Machine-learning estimates, not calculations

[ML-estimated hybrid DFT (HSE06)] monoclinic HfO2, Li at an interstitial site next to vanadium at an interstitial site (remark: shallow levels aren't counted): transition level above valence band (+3/+2) = 3.01 eV
[surrogate HSE06] alpha-Ge, interstitial chromium paired with a chromium atom at an interstitial site (remark: shallow levels aren't counted): transition level above valence band (+2/+1) = 0.34 eV